Properties predicted by machine learning for real and hypothetical materials (not calculations):

* Na3AsSe4 (I-43m, #217): ML-HSEsol total (electronic + ionic) dielectric constant 11.9